According to ML-HSE06 hybrid DFT, the (001) face of GaV$_2$Ti$_3$O$_{12}$ [P$\bar{1}$, No. 2] (from the bulk band edges) has an ionization energy of 6.92 eV.